{"compound": "trigonal LaAgF₄", "space_group": "P3, #143", "system": "(101̄0) face", "method": "ML-r2SCAN meta-GGA", "surface energy per unit area [J m-2]": 0.61}
{"compound": "NbSi on amorphous Al2O3 with 2 O/nm² between them", "method": "ML-r2SCAN meta-GGA", "remark": "a learned potential made the glass", "unrelaxed work of adhesion [J m-2]": 2.01}
{"compound": "Na2AgYCl6", "space_group": "P21/c", "method": "ML-r²SCAN+rVV10", "shear modulus [GPa]": 10.6}
{"compound": "trigonal BaCaAg₂P₂", "space_group": "P3̄m1, #164", "method": "ML-HSEsol", "static εr": 24.2}
{"compound": "tetragonal Rb₂HgSnS₄", "space_group": "I4̄2m, #121", "system": "(101) face", "method": "ML-r2SCAN meta-GGA", "ionisation energy [eV]": 4.74}
{"compound": "triclinic Fr₃ScNb₄Br₁₂O₇", "space_group": "P1̄, #2", "method": "ML-r²SCAN, without spin-orbit coupling, over all directions", "electron band mass [m0]": 7.6}
{"compound": "non-crystalline 78SiO₂-15.2Ta₂O₅-6.7Y₂O₃ (mol%)", "method": "an ML model of a learned potential", "dens. [g/cc]": 3.77}
{"compound": "monoclinic MgSc₄HfN₆", "space_group": "C2/m, #12", "system": "neutral missing nitrogen atom, nitrogen chemical potential at its upper limit", "method": "ML-r2SCAN meta-GGA", "defect formation enthalpy ΔHf [eV]": 3.24}